film of hexagonal YSi2 (10-11) on orthorhombic InGaN2 (100) [wurtzite (11-20)] | ML-r²SCAN+rVV10 (remark: this method failed a lab check) | work of separation per unit area 2.02 J m-2
Cmcm ZrGe2(010) on C2/c Pd5B2(100) | ML-r²SCAN+rVV10 (remark: this method failed a lab check) | work of separation per unit area 3.21 J m-2